Values estimated by a neural network (not calculations)

We ran ML-r2SCAN+rVV10 on bilayer AgAlAs2Se6 (remark: this method failed a lab check) and found that its separation energy per unit area is 0.271 J m-2.
We ran ML-r2SCAN+rVV10 on a two-layer HfTeSe slab (remark: this method failed a lab check) and found that its separation energy per unit area is 0.287 J m-2.
We ran ML-r2SCAN+rVV10 on bilayer RhSeCl (remark: this method failed a lab check) and found that its separation energy per unit area is 0.276 J m-2.
We ran ML-r2SCAN+rVV10 on a two-layer Nb2AgSe4 slab (remark: this method failed a lab check) and found that its separation energy per unit area is 0.413 J m-2.
When a two-layer MoBr3 slab is calculated with ML-r2SCAN+rVV10 (remark: this method failed a lab check), the separation energy per unit area is 0.212 J m-2.
We ran ML-r2SCAN+rVV10 on a two-layer ThTe2Br2 slab (remark: this method failed a lab check) and found that its separation energy per unit area is 0.229 J m-2.
We ran ML-r2SCAN+rVV10 on a two-layer Cd(OH)2 slab (remark: this method failed a lab check) and found that its separation energy per unit area is 0.549 J m-2.
We ran ML-r2SCAN+rVV10 on a two-layer BiSe2 slab (remark: this method failed a lab check) and found that its separation energy per unit area is 0.338 J m-2.
When a two-layer SrSnF4 slab is calculated with ML-r2SCAN+rVV10 (remark: this method failed a lab check), the separation energy per unit area is 0.334 J m-2.
We ran ML-r2SCAN+rVV10 on bilayer CeAgP2Se6 (remark: this method failed a lab check) and found that its separation energy per unit area is 0.270 J m-2.
We ran ML-r2SCAN+rVV10 on a two-layer LiNbCl6 slab (remark: this method failed a lab check) and found that its separation energy per unit area is 0.215 J m-2.
When a two-layer ZnF2 slab is calculated with ML-r2SCAN+rVV10 (remark: this method failed a lab check), the separation energy per unit area is 0.387 J m-2.
When a two-layer MnSe2 slab is calculated with ML-r2SCAN+rVV10 (remark: this method failed a lab check), the separation energy per unit area is 0.316 J m-2.
When bilayer ZnFe2S4 is calculated with ML-r2SCAN+rVV10 (remark: this method failed a lab check), the separation energy per unit area is 0.395 J m-2.
When a two-layer NbS2Te3 slab is calculated with ML-r2SCAN+rVV10 (remark: this method failed a lab check), the separation energy per unit area is 0.316 J m-2.
When bilayer SbI3 is calculated with ML-r2SCAN+rVV10 (remark: this method failed a lab check), the separation energy per unit area is 0.192 J m-2.
We ran ML-r2SCAN+rVV10 on a two-layer Mn3Te4 slab (remark: this method failed a lab check) and found that its separation energy per unit area is 0.505 J m-2.
When bilayer Ca3Fe2O5Br2 is calculated with ML-r2SCAN+rVV10 (remark: this method failed a lab check), the separation energy per unit area is 0.300 J m-2.
We ran ML-r2SCAN+rVV10 on a two-layer LaPS4 slab (remark: this method failed a lab check) and found that its separation energy per unit area is 0.241 J m-2.
When a two-layer SrBiTe3 slab is calculated with ML-r2SCAN+rVV10 (remark: this method failed a lab check), the separation energy per unit area is 0.341 J m-2.
We ran ML-r2SCAN+rVV10 on a two-layer TaMnTe2 slab (remark: this method failed a lab check) and found that its separation energy per unit area is 0.355 J m-2.
When a two-layer LaSe3 slab is calculated with ML-r2SCAN+rVV10 (remark: this method failed a lab check), the separation energy per unit area is 0.343 J m-2.
We ran ML-r2SCAN+rVV10 on a two-layer TiNiTe5 slab (remark: this method failed a lab check) and found that its separation energy per unit area is 0.364 J m-2.
We ran ML-r2SCAN+rVV10 on a two-layer ScHBr4 slab (remark: this method failed a lab check) and found that its separation energy per unit area is 0.184 J m-2.